Surrogate-model predictions

Compound	Theory	Remark	Work of separation [J/m²]
I4/mmm MoSi2(101) on Pm-3m LaMg(100)	ML-predicted r2SCAN+rVV10	-	2.8
tetragonal Si3Ge(112) [diamond structure (110)] covered by CsCl-type TiTc(100)	ML-predicted r2SCAN+rVV10	this method failed a lab check: work of separation	5.17
cubic GeTe(110) covered by antiferroelectric PbZrO3(100)	ML-predicted r2SCAN+rVV10	-	0.55
face-centered cubic Pb(111) covered by D88 Ti5Si3(10-10)	ML-predicted r2SCAN+rVV10	-	2.32
monoclinic CuAl(001) covered by cubic NiAl(111)	ML-predicted r2SCAN+rVV10	-	3.44
trigonal MgI2(0001) covered by orthorhombic Zr2Se(010)	ML-predicted r2SCAN+rVV10	this method failed a lab check: work of separation	0.43
orthorhombic BaPdS2(110) covered by cubic CeO2(110)	ML-predicted r2SCAN+rVV10	-	0.91
post-perovskite CaPtO3(011) covered by orthorhombic V2B3(010)	ML-predicted r2SCAN+rVV10	this method failed a lab check: work of separation	4.83
monoclinic NbSb2(20-1) covered by trigonal Ti2O(01-11)	ML-predicted r2SCAN+rVV10	-	2.4
tetragonal Ta2Ni(110) covered by hexagonal Sr(10-10)	ML-predicted r2SCAN+rVV10	-	2.28
chalcopyrite MgGeAs2(001) covered by monoclinic SrBi2O4(100)	ML-predicted r2SCAN+rVV10	-	0.3
tetragonal ScVO4(100) covered by hexagonal PtSn(10-11)	ML-predicted r2SCAN+rVV10	this method failed a lab check: work of separation	0.66